Estimated by a model fitted to DFT

ML-predicted r2SCAN+rVV10 predicts that trigonal HfSe$_2$(0001) deposited on trigonal CaO$_2$H$_2$(0001) has a work of separation of 0.3 J/m².
ML-predicted r2SCAN+rVV10 gives P21/c LaTaO4(001) on Pnma CaSnO3(100) a work of separation of 1.6 J/m².
ML-predicted r2SCAN+rVV10 gives hexagonal HfB$_2$(11$\bar{2}$0) deposited on tetragonal Sr$_4$P$_2$O(110) (remark: this method failed a lab check: work of separation) a work of separation of 1.5 J/m².
ML-predicted r2SCAN+rVV10 gives Pm-3n Nb3Au(110) on P-62m Pt2Ge(10-10) a work of separation of 4.6 J/m².